Machine-learning estimates, not calculations

{"formula": "P4/mbm YB4(100) on R-3m SrCN2(01-12)", "xc": "ML-r2SCAN+rVV10", "remark": "this method failed a lab check: work of separation", "work of separation [J/m^2]": 1.22}
{"formula": "SrNb4O6 (001)/NaH (100) stack", "xc": "ML-r2SCAN+rVV10", "remark": "this method failed a lab check: work of separation", "work of separation [J/m^2]": 1.06}
{"formula": "Hf (0001)/BaSe3 (100) stack", "xc": "ML-r2SCAN+rVV10", "remark": "this method failed a lab check: work of separation", "work of separation [J/m^2]": 3.69}
{"formula": "Ti (0001)/Y5Si3 (10-10) stack", "xc": "ML-r2SCAN+rVV10", "work of separation [J/m^2]": 3.22}